Provenance: each value below was estimated by a machine-learned model emulating the named method, and none was calculated or measured. Some random noise has been added.

The estimated r2SCAN prediction for the solute segregation energy (energy with the dopant at its preferred interface site less that with it in the semiconductor) of the amorphous Al0.6Ti0.4O1.7/Si(001) interface with a single Be atom replacing Si (remark: an idealized interface; a learned potential made the glass) is about -0.1 eV.
The short answer is that the estimated r2SCAN segregation energy (minimum dopant energy over interface sites minus its energy within the semiconductor) for interstitial Co at the buried interface of V3Si-covered Si(110) (remark: an idealized interface) is -2.21 eV.
The entry for a complex of one vanadium atom in place of a host Mo atom and an added Zn atom on top of the layer at nearest-neighbour separation in monolayer MoSe2 records the estimated HSE06 pair binding strength (energy by which the neutral pair lies below its separate neutral constituents) as 2.0 eV.
Result for P occupying one Si site at the Nb/Si(110) interface (remark: an idealized interface), estimated r2SCAN level, best-site segregation energy: about -1.32 eV.
For reference, the estimated HSE06 binding energy (neutral pair relative to its separate neutral parts, positive if bound) for a defect pair in monolayer MoS2 with an extra C atom on the monolayer next to an extra Cu atom on the monolayer is 1.67 eV.
The estimated HSE06 functional places the pairwise binding energy for a complex of one Al atom in place of a host Ge atom and the W_i defect at nearest-neighbour separation in germanium (remark: all defects neutral) at about 1.29 eV.
As for an interface holding an amount of Mn equivalent to 3/4 ML between Pd(001) and polar orthorhombic hafnia-type ZrO2(110) (remark: not checked against measurements), the relaxed adhesion energy (work per area to split the interface, minimized over which surface keeps the impurity) with estimated r2SCAN comes out at 1.94 J/m2.
Evaluating the work of separation after relaxation for Cu(111) in contact with Cu2O(111) (cuprite structure) across an interface containing a sheet density of 9.7e14 Ti atoms per cm² (remark: not checked against measurements) with estimated r2SCAN gives 2.0 J/m².
The predicted work of separation (relaxed separated slabs minus the joined interface, per unit area, with the impurity on its preferred side) for the Pb(111)/Ti-ended Ti5Si3(10-11) (Mn5Si3 structure) stack with an amount of H equivalent to 2/3 ML between the layers (remark: not checked against measurements), using estimated r2SCAN, is 0.8 J/m².
